Estimated by a model fitted to DFT

{"formula": "P6/mmm NbAu2(10-10) on R-3m Bi2Te2Se(0001)", "xc": "ML-predicted r2SCAN+rVV10", "remark": "this method failed a lab check: work of separation", "ideal work of separation (W_sep) [J/m2]": 1.85}
{"formula": "film of PdHg(110) (P4/mmm) on CaZn2As2(10-11) (P-3m1)", "xc": "ML-predicted r2SCAN+rVV10", "remark": "this method failed a lab check: work of separation", "ideal work of separation (W_sep) [J/m2]": 0.96}